Machine-learning estimates, not calculations

With ML-predicted HSE06, we obtain for the As_Ga-Cl_As complex in zinc-blende GaAs [F-43m] a binding energy of the neutral pair of 1.48 eV.

With estimated HSE06, we obtain for an O interstitial beside Mg replacing a Si atom in SiGe, ordered as zinc blende (the real alloy is random) a binding energy of the neutral pair of 0.71 eV.

With ML-estimated HSE06, we obtain for one Li atom in an interstitial position adjacent to a single Si atom replacing Zn in wurtzite ZnO a complex binding energy, Si_Zn(+2) + Li_i(+1) → Si_Zn–Li_i(+3) of -1.03 eV.

Calculations on Sb on Be's site next to interstitial Co in wurtzite BeO [P63mc] with ML-predicted HSE06 yield a binding energy when E_F lies at the valence band's top of -4.18 eV.

Calculations on a single Sc atom replacing Si and the Ag-on-Si substitution on neighbouring sites in α-quartz SiO2 [P3221] with ML-estimated HSE06 yield a binding energy, neutral complex from neutral partners of 1.52 eV.

With ML-estimated HSE06, we obtain for Pd substituting for Si and one Pd atom in place of a host Si atom side by side in diamond cubic Si a binding energy of the neutral pair of 1.27 eV.

With estimated HSE06, we obtain for Fe at a site normally held by Al in the first coordination shell of substitutional Be on the Al site in wurtzite AlN a binding energy (positive if they attract) (between neutral defects) of 0.29 eV.

Calculations on substitutional Cd on the Mg sublattice next to Cl replacing an O atom in rock-salt MgO with surrogate HSE06 yield a binding energy associated with Cd_Mg(+1) + Cl_O(+1) → Cd_Mg–Cl_O(+2) of -0.27 eV.

With ML-predicted HSE06, we obtain for a nearest-neighbor pair of a F atom at an interstitial site and N replacing a Ge atom in diamond-cubic Ge a binding energy when E_F lies at the valence band's top of 0.89 eV.

With ML-HSE06, we obtain for substitutional Au on the C sublattice beside Au in place of one C atom in 4H-SiC a complex binding energy for total charge -2 of 0.92 eV.

With ML-estimated HSE06, we obtain for the Nb_Al-Zr_Al pair in alpha-Al2O3 [R-3c] a binding energy (positive if they attract) (Nb_Al(0) + Zr_Al(+1) → Nb_Al–Zr_Al(+1)) of 0.75 eV.

Calculations on the nearest-neighbour configuration of Y substituting for Ga and substitutional C on the Ga site in wurtzite GaN with ML-HSE06 yield a binding energy (positive if they attract) (C_Ga(+1) + Y_Ga(0) + e⁻ → C_Ga–Y_Ga(0)) of 0.75 eV.

With ML-HSE06, we obtain for In replacing a Ti atom beside an Ag_Ti substitution in anatase TiO2 [I41/amd] a binding energy at E_F = the host's own trapped hole's level of 0.34 eV.

With ML-HSE06, we obtain for substitutional Ta on the Hf site and a single Be atom replacing Hf side by side in monoclinic HfO2 [P21/c] a binding energy for all-neutral constituents of 3.62 eV.

Calculations on the Re_Hf substitutional defect adjacent to Zr at a site normally held by Si in hafnon, HfSiO4 with surrogate HSE06 yield a pair binding energy at total charge -1 of 0.66 eV.

With estimated HSE06, we obtain for the nearest-neighbour pair of an interstitial Cr atom and Cl at an interstitial site in zinc-blende InP a pair binding energy at total charge +1 of 0.87 eV.

With ML-predicted HSE06, we obtain for O on C's site next to interstitial Ni in diamond a binding energy (positive if they attract) (between neutral defects) of 2.72 eV.

With ML-predicted HSE06, we obtain for the Y_Ga substitutional defect and Ca at a site normally held by Ga side by side in InGaZnO4 [P2/m] (an ordered alloy) a binding energy of the 0 complex of 0.12 eV.

With ML-estimated HSE06, we obtain for the N_O substitutional defect and a single Cl atom replacing N side by side in Si2N2O [Cmc21] a binding energy with pair and constituents neutral of 2.12 eV.

Calculations on a gallium atom occupying a selenium site next to niobium substituting for tungsten in 2H-WSe2 with surrogate HSE06 yield a pair binding energy at total charge -1 of -0.05 eV.

With ML-predicted HSE06, we obtain for the Cl interstitial next to substitutional W on the Zr site in monoclinic ZrO2 a reaction energy gain for W_Zr(0) + Cl_i(0) → W_Zr–Cl_i(0) of 0.53 eV.

With ML-HSE06, we obtain for a cobalt atom at an interstitial site paired with a chromium interstitial in hexagonal La2O3 [P-3m1] an association energy for Co_i(+3) + Cr_i(+4) → Co_i–Cr_i(+7) of -1.43 eV.

With surrogate HSE06, we obtain for Fe on Mo's site next to Ta on Mo's site in bulk 2H-MoS2 a binding energy with pair and constituents neutral of -0.11 eV.

With estimated HSE06, we obtain for Mg on Sn's site next to interstitial Ni in rutile SnO2 a complex binding energy for total charge +1 of 2.79 eV.